These calculated values have been blurred a little, so none is exact

Task: estimate the approximate HSE result for an Y-for-Hf substitution paired with an Y-for-Hf substitution in hafnium oxide (HfO<sub>2</sub>) (Pca2<sub>1</sub>) (remark: the host may rearrange around Y_Hf–Y_Hf(+2); the host may rearrange around Y_Hf(+1)).
Answer: binding energy (positive if they attract) (Y_Hf(+1) + Y_Hf(+1) → Y_Hf–Y_Hf(+2)) 0.7 eV